Machine-learning estimates, not calculations

When a Si$_{Hf}$-C$_{i}$ pair in polar orthorhombic HfO$_2$ (Pca2$_1$) is calculated with ML-estimated HSE06, the pairing energy (Fermi level at the host's own trapped hole's level, energy released on pairing) is 1.39 eV.
We ran estimated HSE06 on a B$_{C}$-Fe$_{Si}$ pair in 4H-SiC and found that its pairing energy (B$_{C}$′ + Fe$_{Si}$′ -> (B$_{C}$-Fe$_{Si}$)′′, energy released on pairing) is -0.73 eV.